Predictions of a model fitted to DFT:

When orthorhombic PtSi2Al6 (space group #71) is calculated with ML-r2SCAN, the interband contribution to ε2 at 5 eV is 8.49.
When orthorhombic LuZr6Ga3B2 (space group #62) is calculated with ML-r2SCAN, the average interband contribution to Im(ε) in the 800–2500 nm range is 32.9.
When CaSc3Ge (space group Pm-3m) is calculated with ML-r2SCAN, the interband contribution to ε2 at 1 eV is 27.4.
We ran ML-r2SCAN on orthorhombic Sc2MnB2 (space group #65) and found that its interband contribution to ε2 at 1.25 eV is 18.0.